A fitted model's guesses for materials that may not exist (not first-principles results):

When Al0.58Ta0.32La0.1Ox glass is calculated with ML-r2SCAN+rVV10 (remark: a learned potential made the glass), the E-modulus is 117 GPa.
We ran ML-r2SCAN+rVV10 on glassy Zr₀.₈₂Ti₀.₁Al₀.₀₈O₁.₉₆ (remark: a learned potential made the glass) and found that its E-modulus is 140 GPa.